Properties predicted by machine learning for materials that may not exist.

Calculations on BaCu$_{5}$Ge$_{2}$MoO$_{8}$(110) (Cm, No. 8) with ML-DFT (r2SCAN) yield a surface energy of 0.57 J/m².

With ML-DFT (r2SCAN), we obtain for SnNb$_{3}$O$_{6}$(11$\bar{2}$0) (P6$_{3}$/mcm, No. 193) a surface energy of 1.10 J/m².

Calculations on the (10-11) surface of Y3Pu7ZrN11 (R-3m) with ML-r2SCAN+rVV10 yield a surface energy of 1.94 J/m².

Calculations on SrPt$_{3}$Ag$_{2}$(30$\bar{3}$1) (P6/mmm, No. 191) with ML-DFT (r2SCAN) yield a surface energy of 1.31 J/m².

Calculations on YCo$_{2}$Sn$_{2}$(001) (P4/nmm, No. 129) with ML-DFT (r2SCAN) yield a surface energy of 1.16 J/m².

With ML-DFT (r2SCAN), we obtain for the (100) surface of OsIrZnAl2 (I4mm) a surface energy of 2.06 J/m².

Calculations on AgHg$_{3}$(20$\bar{2}$1) (P$\bar{6}$m2, No. 187) with ML-DFT-LDA yield a surface energy of 0.55 J/m².

Calculations on Ag$_{4}$TeO$_{5}$(100) (C2/c, No. 15) with ML-DFT (r2SCAN) yield a surface energy of 0.56 J/m².